Estimated by a model fitted to DFT

ML-r²SCAN+rVV10 predicts that hexagonal Hf5Ge3 (10-10) grown on tetragonal CuGaSe2 (110) (remark: this method failed a lab check: work of separation) has a work of interfacial separation of 2.5 J/m². ML-r²SCAN+rVV10 predicts that tetragonal Fe2B (001) grown on cubic Nb3Sn (100) has a work of interfacial separation of 4.48 J/m². ML-r²SCAN+rVV10 predicts that CsCl-type TlCl (110) grown on monoclinic YTaO4 (001) has a work of interfacial separation of 0.66 J/m². ML-r²SCAN+rVV10 predicts that fcc Cu (100) grown on rhombohedral NaLuS2 (10-14) (remark: this method failed a lab check: work of separation) has a work of interfacial separation of 1.08 J/m². ML-r²SCAN+rVV10 predicts that orthorhombic Rh2O3 (001) grown on chalcopyrite CaGeN2 (100) has a work of interfacial separation of 3.81 J/m². ML-r²SCAN+rVV10 predicts that orthorhombic Y3Ge5 (011) grown on cubic AuZn (100) has a work of interfacial separation of 1.95 J/m². ML-r²SCAN+rVV10 predicts that cubic TiC (100) grown on orthorhombic TiSi (001) has a work of interfacial separation of 2.34 J/m². ML-r²SCAN+rVV10 gives R-3c GaF3(0001) on R-3 MgPdF6(0001) a work of interfacial separation of 1.38 J/m².